## orthorhombic B2O4SiTe [Pbcm, orthorhombic], T = 300 K
ML-DFT (r2SCAN) results
lattice part of the thermal conductivity along c: 3.8 W m⁻¹ K⁻¹

## PdAu4In2 [Cmmm]
ML-DFT (r2SCAN) results
width of the hyperbolic region: 0.000 eV

## cubic CuSc2Te4 [Fd-3m, cubic]
ML-DFT (r2SCAN) results
elastic constant C12: 47 GPa

## triclinic As2Cl2H18Mn6 [P-1, triclinic]
ML-r²SCAN+rVV10 results
ΔE(VB1–VB2): 0.080 eV

## monoclinic AsCaFeO6 [C2/c, monoclinic], T = 300 K
ML-r²SCAN+U results
κ-weighted median phonon speed: 3.61 km/s

## rhombohedral Cr8Cu3O16Sn [R3m, rhombohedral], T = 300 K
ML-DFT (r2SCAN) results
percent of lattice heat conduction due to interband phonon tunneling: 9.0

## Ibam Na3AgO2(001) on Fm-3m Cs2PbCl6(110)
ML-r²SCAN+rVV10 results
shortest distance across the interface: 2.62 Å

## MgV2(AsO4)2F2 [P1]
ML-hybrid DFT (HSE06) results
refractive index anisotropy (Δn): 0.217